Calculated results with some random noise added

Calculations on a carbon atom occupying an oxygen lattice site (C(O)) in hexagonal La₂O₃ (P-3m1, #164) with approximate HSE06 (remark: the host may rearrange around C_O(+4); the host may rearrange around C_O(+2)) yield an E(4+/2+) - E_VBM of 2.86 eV. Calculations on Bᵢ diffusion in ordered crystalline InGaZnO₄ (3+ charge state) with approximate r2SCAN yield a ΔEm ([0 1 0] direction) of 1.6 eV. With approximate HSE06, we obtain for a carbon atom occupying a silicon lattice site paired with a vacancy on the oxygen sublattice (C(Si)–V(O)) in α-quartz SiO₂ an E(1-/2-) - E_VBM of 7.52 eV. Calculations on a carbon atom occupying an oxygen lattice site paired with an yttrium atom occupying a hafnium lattice site (C(O)–Y(Hf)) in hafnium zirconium oxide (HfZrO₄) (Pc, #7) (ordered mixed crystal) with approximate HSE06 yield an E(1-/2-) - E_VBM of 4.02 eV.